We used a machine-learned model to estimate what the named method would give for every value below; these are not calculations or measurements. Some random noise has been added.

The surrogate HSE06 prediction for the defect binding energy (pair and separate parts all uncharged, positive means bound) of substitutional Mn on the Mo site next to a vacancy on the Mo sublattice in bulk 2H-MoS2 is 0.63 eV.
We report the surrogate HSE06 pair dissociation energy (energy needed to split the neutral pair into isolated neutral defects) for a single C atom replacing N and one Sc atom in place of a host Al atom side by side in wurtzite AlN as about 0.7 eV.
The pair binding energy (neutral charge states, negative if unbound) obtained with surrogate HSE06 for ZnTe with the C interstitial sitting right next to a single W interstitial is 4.2 eV.
The short answer is that the surrogate HSE06 defect-pair binding energy for Nb at an interstitial site and a single Pd atom replacing Zr on neighbouring sites in ZrO2 (remark: all defects neutral) is about 7.68 eV.
The surrogate HSE06 functional places the neutral complex binding energy for interstitial Mn as a nearest neighbour of Zr substituting for Cu in Cu2O (Pn-3m) at about 2.3 eV.
Property: pair dissociation energy (energy needed to split the neutral pair into isolated neutral defects); system: an interstitial vanadium atom next to an extra Ni atom between lattice sites in Al2O3 (C2/m); surrogate HSE06 value: 1.02 eV.
The predicted defect-defect binding energy for AlN with B at an interstitial site sitting right next to Pd substituting for Al (remark: all defects neutral), using surrogate HSE06, is 4.3 eV.
For the Cl_i defect in the first coordination shell of Na at an interstitial site in diamond, we find the surrogate HSE06 pair binding strength (energy by which the neutral pair lies below its separate neutral constituents) to be 4.6 eV.
Note on the first-neighbour pair formed by Re occupying one W site and one C atom in place of a host W atom in monolayer WSe2 (remark: all defects neutral): pair binding energy with surrogate HSE06 is 1.0 eV.
If surrogate HSE06 is used for W at an interstitial site immediately neighbouring the V_B defect in BAs, the resulting binding energy (cost of moving the two defects far apart, all species neutral) is 3.4 eV.
For reference, the surrogate HSE06 pair binding energy for Cl at an interstitial site as a nearest neighbour of As on the N sublattice in wurtzite AlN (remark: all defects neutral) is 0.3 eV.
In the surrogate HSE06 description of a pair of adjacent defects in Hf0.5Zr0.5O2 in hafnia's polar orthorhombic form, with Hf and Zr in alternate (001) planes comprising the S-on-O substitution and Br substituting for O (remark: all defects neutral), the pairwise binding energy is -0.1 eV.
The surrogate HSE06 prediction for the pair binding energy of Co at an interstitial site adjacent to In on the Zn sublattice in zinc-blende ZnTe (remark: all defects neutral) is about 0.7 eV.
The defect-defect binding energy that surrogate HSE06 assigns to the nearest-neighbour pair of Au on the Zn sublattice and a single Cl atom replacing S in ZnS (F-43m) (remark: all defects neutral) is 3.6 eV.
The binding energy (separated minus paired, all defects neutral) that surrogate HSE06 assigns to the defect formed when the Se monovacancy captures the Sc adatom in monolayer MoSe2 is about 3.03 eV.
For the nearest-neighbour configuration of an extra S atom between lattice sites and substitutional Ge on the Hf site in HfSiO4, we find the surrogate HSE06 binding energy (separated minus paired, all defects neutral) to be about 3.1 eV.
